According to ML-r²SCAN, Nb2AcO5N [P21/c] has a shear elastic modulus of 73 GPa.
According to ML-r²SCAN with hybrid band edges, the amorphous GaLuS3/GaN interface (remark: a learned potential made the glass; this method failed a lab check) has a conduction band offset (CBO, barrier for electrons) of 1.24 eV.
According to ML-r²SCAN, amorphous SiO2/HfO2 with an oxide layer of 75% Mo and 25% Ta (remark: a learned potential made the glass; this method failed a lab check; the HfO2 is largely crystalline) has a threshold voltage shift of -0.265 V.
At the ML-r²SCAN+rVV10 level, Zr0.73Ta0.13Y0.14O1.995 glass (remark: a learned potential made the glass) shows an elastic modulus (E) of 132 GPa.